crystal; space group; functional; remark; result
Cs₂MnTiSe₄; Fddd, #70; ML-r²SCAN+rVV10; -; hole effective mass mh* 4.8 m_0
Hf₄Zn₂Pd₃O₁₆; P1̄, #2; ML-DFT-r2SCAN; without LO-TO splitting; highest-frequency Γ mode without LO–TO splitting 735 1/cm
Co in contact with AlN(0001̄); -; ML-DFT-r2SCAN; -; specific interfacial energy 3.29 J/m^2
(0 1 0)-oriented Al₇B₂Sb₉C₃ surface; C222₁, #20; ML-r²SCAN+rVV10; -; surface energy γ 0.79 J/m^2